Output of a DFT surrogate for known or invented materials (not first-principles results).

ML-r²SCAN predicts that a-Fe49Co36Al15 (remark: a learned potential made the glass) has a per-atom formation energy of -0.03 eV/atom.
ML-r²SCAN predicts that Li9Mg6SiAu3O20 [P-1] has a formation enthalpy of -1.98 eV/atom.
ML-r²SCAN gives AgBS2 [P21] a conduction-band effective mass of 1.31 mₑ.
ML-r2SCAN+rVV10 with HSE06 band edges predicts that P42/mnm Ti2N(110) on Pbcn BiVO4(010) (remark: this method failed a lab check) has an electron injection barrier of 0.36 eV.
ML-r2SCAN+rVV10 gives Cu(111) on InTaO4(−111) (wolframite structure) (remark: this method failed a lab check) a W_sep of 1.16 J/m2.
ML-r²SCAN predicts that a stack with a mixed oxide of germanium (75%) and lithium (25%) between amorphous SiO2 and amorphous HfO2 (remark: a learned potential made the glass; this method failed a lab check; the HfO2 is largely crystalline) has a Vth shift of -0.387 V.
ML-r2SCAN+U+rVV10 and HSE06 predicts that NbV3O8 [P3] has an ε(0) of 24.1.
ML-r2SCAN+rVV10 gives gold(100)/1L-GeS a work of adhesion W_adh for rigid separation of 0.98 J/m2.